Surrogate-model predictions

P$\bar{3}$1m Ta$_{2}$N(0001) deposited on Fd$\bar{3}$m LaNi$_{2}$(111) was studied in estimated r2SCAN+rVV10, where its interface separation energy equals 3.3 J/m².

P6$_{3}$/mmc Ta$_{2}$GaC(0001) deposited on Pmn2$_{1}$ Cu$_{2}$MgSiSe$_{4}$(010) was studied in estimated r2SCAN+rVV10 (remark: this method failed a lab check: work of separation), where its interface separation energy equals 2.39 J/m².

Pm$\bar{3}$n Nb$_{3}$Sn(110) deposited on P6$_{3}$/mmc Mg(10$\bar{1}$0) was studied in estimated r2SCAN+rVV10, where its interface separation energy equals 2.56 J/m².

Fm-3m LuS(100) on P21/c La2Si2O7(011) was studied in estimated r2SCAN+rVV10 (remark: this method failed a lab check: work of separation), where its interface separation energy equals 1.2 J/m².